ML estimates for materials that may not exist (not simulated directly):

Rb17NaPbBr10Cl8 (Imma) by ML-r2SCAN+rVV10 → distance to the next conduction band 0.19 eV
KBiMnCl$_{6}$ (P$\bar{3}$1c, no. 163) by ML-r2SCAN+U+rVV10 → distance to the next conduction band of its spin 0.02 eV
Rh$_{2}$Pt$_{3}$Zn$_{3}$ (Pmmm, no. 47) by ML-r2SCAN → least unscreened plasma energy over polarisations 4.61 eV
Ba2Cu4ZnGe3 (P-4m2) by ML-r2SCAN → lowest plasmon 12.1 eV
Sr$_{3}$W$_{2}$O$_{9}$ (R$\bar{3}$c, no. 167), $\mathrm{O_{i}}$ center, under the most favorable growth conditions for the defect by ML-r2SCAN with HSE06 band edges (remark: further charges may be stable) → formation energy with Fermi level at valence band top (charge +1) 1.40 eV
Ca4 Co1 O8 Ta1 (Cmmm) by ML-r2SCAN+U → electron Frohlich coupling 2.58
Y$_{3}$Sc$_{9}$SiS$_{2}$O$_{18}$ (P1, no. 1) by ML-r2SCAN shifted to the HSE06 gap → predicted onset above band gap 0.215 eV
La$_{2}$In$_{3}$SiAg$_{4}$ (C2/c, no. 15) by ML-r2SCAN → unscreened plasma energy of free electrons 3.94 eV
YScRhCo (F$\bar{4}$3m, no. 216) by ML-r2SCAN → volume 17.9 Å³ per atom
Ba2SrSc6In12O15 (P3m1) by ML-r2SCAN → density 5.87 g/cm³
SiInPS (I2$_{1}$2$_{1}$2$_{1}$, no. 24), 300 K by ML-r2SCAN+rVV10 → median free path (heat carriers) 42 nm
Rh(001) on OsO2(101) (rutile structure) by ML-r2SCAN+rVV10 → spacing 1.59 Å
YW2O2S4 (Pc) by ML-r2SCAN+rVV10 → predicted gap slope with log volume 1.07 eV
Tm$_{6}$Sc$_{6}$Ni$_{14}$Sb$_{3}$P$_{11}$ (Cm, no. 8) by ML-r2SCAN → interband ε2 (3 eV) 12.8
MgHf$_{4}$H$_{5}$ (I4/m, no. 87) by ML-r2SCAN → daylight through a 10 nm film 26.7 %
Y$_{6}$AlAs$_{2}$ (P$\bar{6}$2m, no. 189) by ML-r2SCAN+rVV10 → Poisson ratio 0.261